Estimates, from a fitted model

For each compound: ML-estimated φ [eV]; ML-estimated polycrystalline bulk modulus [GPa]
Na<sub>0.99</sub>Sb<sub>0.01</sub>: 2.68, 6.6
Cr<sub>0.3</sub>Fe<sub>1.7</sub>O<sub>3</sub>: 5.25, 210
Ga<sub>4</sub>MgSSe<sub>4</sub>Sn: 4.96, 40
In3O: 4.06, 52
In<sub>4</sub>Na<sub>15</sub>O<sub>15</sub>Y: 3.64, 62
Hf<sub>3</sub>Si: 3.62, 130
Cs<sub>2</sub>PbI<sub>6</sub>: 5.02, 11
Nd<sub>0.25</sub>Pr<sub>0.75</sub> [P6<sub>3</sub>/mmc]: 3.04, 30